# Output of a DFT surrogate for possibly hypothetical materials (not first-principles results)

formula; symmetry; system; functional; remark; result
junction between Ga0.875Al0.125N and Al0.75In0.25N, strained to In0.0625Ga0.9375N (0001); -; -; ML-HSE06 + SOC; this method failed a lab check; valence band offset Ev(Al0.125Ga0.875N) − Ev(In0.25Al0.75N) 0.1 eV
Co2Zn3Sb4 (cobalt zinc antimonide); No. 194; (10-12)-oriented surface; ML-r²SCAN; -; surface formation energy 0.6 J m-2
RbHf2ZnPO8; No. 33; -; ML-r²SCAN; -; electron effective mass 0.7 m₀
barium zinc niobium oxide; No. 164; phosphorus replacing oxygen; ML-HSE; further charges may be stable; transition level ε(0/+) measured from the VBM 2.7 eV
Zr3Ir on In2AsP(001); -; -; ML-r²SCAN; -; interfacial energy γ -0.8 J m-2
ordered Sr0.5Ca0.5AgZr; No. 164; -; ML-r²SCAN; -; estimated VBM–CBM gap 0.0 eV
ScSbTe3; No. 62; -; ML-r2SCAN+rVV10; without LO-TO splitting; highest-frequency Γ mode without LO–TO splitting 245 cm⁻¹
Y2MgSe (yttrium magnesium selenide); No. 166; (10-14)-oriented surface; ML-RPBE; -; CH3 adsorption energy (RPBE) 0.3 eV
amorphous Si44Mo37B19 at 2.253 g/cm³; -; -; ML-r2SCAN+rVV10; a learned potential made the glass; Young's modulus 186 GPa
KLa6Hf10Se6O20(001) slab; No. 12; -; ML-r²SCAN; -; surface formation energy 0.2 J m-2
bilayer Sr3Fe2O5I2; -; -; ML-r2SCAN+rVV10; this method failed a lab check; work of separation W_sep 0.29 J m-2
Y5SbHg4; Immm; (010) surface; ML-r²SCAN; -; work function φ 3.6 eV
Na2BiNpO6 (sodium bismuth neptunium oxide); No. 14; -; ML-HSE; -; ε∞ 5.1
ScHfO3F; No. 14; -; ML-r2SCAN+rVV10; -; electron effective mass 2.4 m₀
Pt-Ag-Sn compound PtAg4Sn4; No. 139; -; ML-r²SCAN; -; elastic shear modulus 17 GPa
AgTeCr; No. 58; -; ML-r²SCAN; -; electronic dielectric permittivity εel (r2SCAN meta-GGA) 14
ScPt7Ge2; I4/mmm; (101) surface; an ML model of the study of adsorption in HSE06 (starting from r2SCAN's structures); -; HSE06-calculated hydrogen adsorption energy ΔE_H -0.6 eV
Hf3Rh5 on a Ga2AsSb (001) substrate; -; -; ML-r²SCAN; -; interfacial energy γ 0.8 J m-2
Sr7Bi2S10 (strontium bismuth sulfide); No. 5; temp. 300 K; ML-r2SCAN+rVV10; -; isotopically pure κph 1.6 W/m·K
Ca-Hg compound CaHg3; No. 194; -; ML-r2SCAN+rVV10; -; elastic shear modulus 11 GPa
Zn0.5625Cd0.4375Se/Cd0.875Mg0.125S on Zn0.625Cd0.375Se(001); -; -; ML-HSE06 + SOC; this method failed a lab check; conduction band offset Ec(Cd0.875Mg0.125S) − Ec(Zn0.5625Cd0.4375Se) -0.1 eV
non-crystalline (B2O3)0.468(SiO2)0.387(Al2O3)0.145; -; -; ML-r2SCAN+rVV10; a learned potential made the glass; material density 2.1 g cm⁻³
Zr2CoIrSb2 (zirconium cobalt iridium antimonide); No. 122; (101)-oriented surface, from the bulk band edges; ML-HSE; -; E_vac − E_VBM 4.4 eV
elemental tin; No. 227; dilute Co impurity; ML-r²SCAN; -; enthalpy of dissolution of the solute from its elemental form 2.1 eV